# Estimates from a network trained on simulations

When amorphous Si36La31Mg28Sr5 oxynitride with 40% N is calculated with ML-r2SCAN (remark: a learned potential made the glass), the ΔEf is -2.4 eV atom⁻¹.